Rough figures, taken from calculations and perturbed at random.

This section concerns diffusion of interstitial titanium in diamond-cubic Si (Fd3̄m, charge state 0, unpaired electrons: 2), whose energy barrier for three-dimensional migration in approximate r²SCAN is 1.77 eV.
The short answer is that the approximate HSE06 association energy for neutral pair from neutral constituents (isolated defects minus complex) for In_Zn–Li_Zn in B4 ZnO (remark: a level of Li_Zn(0) may be missing; Li_Zn probably holds its hole too weakly here) is about 2.70 eV.
For magnesium-vacancy-assisted migration of magnesium-site lithium in rock salt MgO (Fm3̄m, charge state -3) (remark: The guest and the vacancy have formal charges of one sign, so they may repel, and be kept together only by the definition), approximate r²SCAN gives the energy barrier for three-dimensional migration as about 0.79 eV.
When PtS2 on PtTeS (remark: this method failed a lab check: barrier for holes) is treated with approximate r2SCAN+rVV10 with HSE06 band edges, the VBO (bottom layer − the top layer) is about 0.94 eV.
In the approximate r²SCAN description of titanium-vacancy-assisted migration of titanium-site nickel in C54 TiSi₂ (Fddd), the highest transition state energy for dopant hopping is about 3.37 eV.
Using approximate r²SCAN, we find that the W_sep (unrelaxed) for Hf on amorphous Al2O3 (remark: a learned potential made the glass) is 3.38 J m⁻².
Within approximate HSE06, the energy barrier for three-dimensional migration for carbon-vacancy-assisted migration of carbon-site indium in diamond-cubic C (Fd3̄m, charge state +1) (remark: At the highest saddle the closed shell isn't the lowest electronic state) comes to about 11.3 eV.
For reference, the approximate r²SCAN (3+/2-) level relative to the valence band maximum for C on O's site in monoclinic ZrO2 (P21/c) is 2.46 eV.
For reference, the approximate r2SCAN+rVV10 with HSE06 band edges n-type Schottky barrier height for Rh(111)/ZnO(112̄0) is about 0.71 eV.
For a system consisting of the interface between Pd₅In₃ and InP(001) (remark: this method failed its lab check), the approximate r2SCAN with HSE06 band edges n-type Schottky barrier height is about 0.47 eV.
Result for Au migration by the interstitial mechanism in AlN (P63mc, wurtzite, charge -1), approximate HSE06 level, migration barrier in the (0 0 1) plane: 0.51 eV.
The approximate HSE06 energy of segregation to the interface from within In₀.₅Al₀.₅As for substitutional Sb on the As or P site at the In₀.₅Al₀.₅As/InP(001) heterointerface (impurity sheet density 1.43×10¹⁴ cm⁻²) is 0.0 eV.
For diffusion of interstitial arsenic in β-Ga₂O₃ (C2/m, charge state +3), the ΔEm ([0 1 0] direction) expected from approximate r²SCAN is 0.41 eV.
Modelling the second form of the Σ11(332) GB in rhodium with an interstitial sulfur impurity in cavity 1 (2-fold simulation cell) with approximate r²SCAN, one finds that the segregation energy per defect is about -2.55 eV.
